Estimates for ideal, clean interfaces

formula  theory  remark  ideal work of separation [J/m2]
P-4m2 AlInAs2 (112) [zincblende (110)] with a P63/mmc carbon (0001) overlayer  surrogate r2SCAN+rVV10  this method failed a lab check: work of separation  0.26
I4/mcm Ta2Ni(101) on Pnma Pd3B(110)  surrogate r2SCAN+rVV10  -  4.53
P-3m1 tantalum hemicarbide (01-11) with a Pm-3m YAg (100) overlayer  surrogate r2SCAN+rVV10  -  2.89
P4/nmm calcium hydride bromide (001) with a Fm-3m ThGe (100) overlayer  surrogate r2SCAN+rVV10  this method failed a lab check: work of separation  0.28